## crystalline W3Tc on amorphous SiO2
ML-DFT-r2SCAN results
remark: a learned potential made the glass; this method failed a lab check
effective work function: 4.42 eV

## interface between crystalline ScTiN2 and hafnium silicate
ML-DFT-r2SCAN results
remark: a learned potential made the glass; this method failed a lab check
effective work function: 3.91 eV

## interface between Rh3Hf and hafnium silicate, interfacial oxygen 7 nm⁻²
ML-DFT-r2SCAN results
remark: a learned potential made the glass; this method failed a lab check
effective work function: 5.47 eV

## interface between Hf3In and silica
ML-DFT-r2SCAN results
remark: a learned potential made the glass; this method failed a lab check
effective work function: 3.93 eV